Calculated results with some random noise added

[approximate DFT-HSE06] monoclinic HfO2 (space group P21/c), Mg on Hf's site next to Sc on Hf's site: (-/3-) charge transition level above the VBM = 1.64 eV